Surrogate-model predictions

orthorhombic TiGe₂(111) on an orthorhombic Ag₃Sn(100) substrate / surrogate r²SCAN+rVV10 / work of separation 1.2 J/m²
P-3m1 Ta2C(10-10) on Fm-3m Co(111) / surrogate r²SCAN+rVV10 / work of separation 5.21 J/m²
cubic MgAg(100) on an orthorhombic HfSi₂(001) substrate / surrogate r²SCAN+rVV10 / work of separation 1.88 J/m²
C11b TaNi₂(001) on a face-centered cubic Rh(111) substrate / surrogate r²SCAN+rVV10 / work of separation 4.98 J/m²
face-centered cubic Pb(111) on a trigonal PtSe₂(0001) substrate / surrogate r²SCAN+rVV10 / work of separation 0.62 J/m²
3C-Ag(110) on a rhombohedral Ni₃C(10-14) substrate / surrogate r²SCAN+rVV10 / work of separation 2.94 J/m²
Cu3Au-type HfIr₃(111) on a palmierite-type Ba₃V₂O₈(0001) substrate / surrogate r²SCAN+rVV10 (remark: this method failed a lab check: work of separation) / work of separation 1.06 J/m²
full-Heusler Co₂FeAl(110) on a rhombohedral Sr₂NBr(10-14) substrate / surrogate r²SCAN+rVV10 (remark: this method failed a lab check: work of separation) / work of separation 0.89 J/m²